# Values estimated by a neural network for materials that may not exist (not first-principles results)

With ML-r²SCAN, we obtain for a-Hf0.36In0.36Sn0.19Zn0.09O1.73 (remark: a learned potential made the glass) a static k value of 17.

With ML-HSE06 + SOC, we obtain for In0.875Ga0.125As/In0.3125Ga0.6875As on InP(001) (remark: this method failed a lab check) a valence band offset ΔE_v (positive if lower in In0.3125Ga0.6875As) of 0.0 eV.

Calculations on PdPt4Zn in P-1, #2 with ML-r²SCAN yield a bulk modulus B_0 of 230 GPa.

Calculations on ScCo2B2 in I4/mmm, #139 with ML-r2SCAN, quasi-harmonic to first order yield an average linear CTE at 300 K (r2SCAN) of 8 ppm/°C.